{"formula": "Cu3NbY3H6I3O11", "sg": "P1", "xc": "ML-HSE06 hybrid DFT", "electronic contribution to the dielectric constant": 4.03}
{"formula": "ZnGaGeAs3", "sg": "P2221", "xc": "ML-r2SCAN meta-GGA", "electronic contribution to the dielectric constant": 13.2}
{"formula": "Pb2ZrO4", "sg": "P42/mbc", "xc": "ML-HSE06 hybrid DFT", "electronic contribution to the dielectric constant": 4.64}
{"formula": "CdErRbTe3", "sg": "Cmcm", "xc": "ML-r2SCAN and r2SCAN+rVV10", "electronic contribution to the dielectric constant": 6.23}
{"formula": "Al2In8Zn4CuAg5Li4S24", "sg": "P-4", "xc": "ML-r2SCAN meta-GGA", "r2SCAN electronic dielectric constant": 5.80}
{"formula": "Mo2Ti3Pd2I12", "sg": "P21/c", "xc": "ML-HSE06 hybrid DFT", "electronic contribution to the dielectric constant": 6.00}
{"formula": "Bi2Ga4O9", "sg": "Cm", "xc": "ML-HSE06 hybrid DFT", "electronic contribution to the dielectric constant": 4.11}
{"formula": "Mo3KNO12", "sg": "P-1", "xc": "ML-r2SCAN meta-GGA", "r2SCAN electronic dielectric constant": 3.62}